Estimates, from a fitted model

For each compound: ML-estimated energy gap [eV]; ML-estimated Debye temperature θ_D [K]; ML-estimated highest zone-centre phonon frequency [cm⁻¹]; ML-estimated volume per atom [Å³]; ML-estimated thermal conductivity [W/(cm K)]
RbNa3Gd2Te5 | 1.92 167 180 34.1 0.0080
Ba2CeLaO6 | 3.82 337 600 17.60 0.0233
EuSe0.94S0.06 | 2.10 228 160 29.4 0.0257
BaB2Se4 (No. 66) | 2.95 205 770 24.1 0.0171
K2SrC1.94Si0.06O6 | 6.34 336 1400 14.60 0.0124
RbSr0.8Ca0.2F3 | 10.11 297 400 19.56 0.0160
Pb0.77Ag0.23Se | 0.35 156 110 27.0 0.0064
Sr2SiCl4O14 | 7.81 316 1100 14.36 0.0139